formula, space group, case, theory, κ-weighted median phonon relaxation time [ps]
BaNa2SrCaSnO6, No. 14, 300 K, ML-DFT (r2SCAN), 6.4
SrMnSiGeS3O3, No. 2, 300 K, ML-r2SCAN+U, 7.1